Learned estimates of DFT results for known or invented materials (not simulated directly).

[ML-r²SCAN] orthorhombic C₄₈Pt₂₄Sc₇Tl (Cmmm): shear modulus = 98 GPa
[ML-r²SCAN with HSE06 band edges] tetragonal GaNbO₆Sr₂ (I4/m), point defect Nb_Ga, at the allowed chemical potentials that minimize its formation energy (remark: further charges may be stable): formation energy (EF = Eg/2) = -1.2 eV
[ML-r²SCAN+U+rVV10 and HSE06] orthorhombic TlMnF₃ (thallium manganese trifluoride) (Pnma): static εr = 18
[ML-r²SCAN+rVV10] Re(0001) on TiSi2(001) (C54 structure) (remark: this method failed a lab check): work of separation (WoS) = 4.7 J m⁻²